Al2WN3 (P4mm) was studied in ML-r2SCAN meta-GGA, where its states at the Fermi level equals 0.160 per eV per atom.
Within ML-r2SCAN meta-GGA, Pm2HgS (P-3) is found to have a Young's modulus of 77 GPa.